Output of a DFT surrogate (not simulated directly):

Crystal	Space group	System	Functional	Remark	Result
Pu4Hf2Te2SeO15	No. 15	-	ML-r2SCAN+rVV10	-	Young's modulus 125 GPa
HfPb2S5	No. 205	-	ML-r2SCAN+rVV10 and r2SCAN	-	hole polaron coupling constant (Froehlich alpha) 1.40
MgZnO2	Pmc21	As on O's site, in the growth that favours it most	ML-r2SCAN with HSE06 band edges	further charges may be stable	E_form at the VBM (q = 0) 3.33 eV
Sn3WSe5	No. 7	-	ML-HSE06+D3	-	mass per unit volume 7.06 g/cm3
BTiCoCu	No. 38	-	ML-r2SCAN meta-GGA	-	spin polarization at the Fermi level 5 %
TiIrO4	P2/c	-	ML-r2SCAN meta-GGA	-	interband part of Im ε(ω) at a photon energy of 3 eV 5.07
Nb8NiBeSi2	No. 156	-	ML-r2SCAN meta-GGA	-	interband part of Im ε(ω) at a photon energy of 0.75 eV 62
Al3Zn	No. 139	-	ML-r2SCAN meta-GGA	-	Fermi-level density of states 0.343 per eV per atom
TiRuFe2	Amm2	-	ML-r2SCAN meta-GGA	-	bare conduction-electron plasma energy E_p 3.69 eV
RbNaSc2Sn2Se5S2	No. 42	-	ML-r2SCAN+rVV10 shifted to the HSE06 gap	-	Abbe coefficient 6.9
Ga6Si10Ni9	P21/m	-	ML-r2SCAN meta-GGA	-	optical dielectric constant (imaginary part, 633 nm) 22.1
SrRhCuSn2	No. 119	-	ML-r2SCAN meta-GGA	-	real dielectric function ε_1(633 nm) -0.5
RbGaH3BP2O10	No. 15	-	ML-r2SCAN meta-GGA	-	Θ_D 486 K
ZrFe2Ru	F-43m	-	ML-r2SCAN meta-GGA	-	interband ε_2 averaged over 800–2500 nm 47.6
ScAl2Si	No. 139	-	ML-r2SCAN meta-GGA	-	reflectance at a wavelength of 450 nm 62.9 %
GaAlTe2	No. 140	-	ML-r2SCAN+rVV10	-	vibrational Helmholtz energy A_vib at 200 K -8.8 meV per atom
melt-quenched amorphous Zr0.75Al0.22Ti0.03O1.89	-	-	ML-r2SCAN+rVV10	a learned potential made the glass	average bond length d_avg 2.075 Å
Tb2Mg4NiAu	No. 38	-	ML-r2SCAN meta-GGA	-	interband part of Im ε(ω) at a photon energy of 2 eV 20.9
K2SrN2O7	No. 15	-	ML-r2SCAN shifted to the HSE06 gap	-	direct-transition absorption coefficient α(589 nm) 0.0 per μm
Pt3Ge(112)/SiGe(110) interface	-	-	ML-r2SCAN+rVV10 with HSE06 band edges	this method failed a lab check	Schottky barrier height for holes 0.22 eV
MgMnTi4O10	Amm2	-	ML-r2SCAN+U	-	v_t 4.24 km/s
CsNaMg2P2	No. 99	-	ML-r2SCAN+rVV10	-	c-axis electron effective mass 0.35 m_0
La2Cu2O5	Pna21	-	ML-r2SCAN+U+rVV10	-	predicted E_g^dir 1.95 eV
Au6PtBi	No. 123	-	ML-r2SCAN meta-GGA	-	formation energy with SOC 0.09 eV per atom